These calculated values have been blurred a little, so none is exact

| compound | symmetry | system | theory | result |
|---|---|---|---|---|
| monoclinic hafnium(IV) oxide | P21/c | Zr_{Hf}–Ba_{Hf} | approximate hybrid DFT (HSE06) | pairing energy for (Ba_{Hf}-Zr_{Hf})^{2-} formed from Ba_{Hf}^{2-} + Zr_{Hf}^{0} (positive if bound) -0.28 eV |
| SiC | F-43m | Fe migration by the interstitial mechanism, 3C, charge 0, unpaired electrons: 2 | approximate DFT (r2SCAN) | energy barrier for three-dimensional migration 3.02 eV |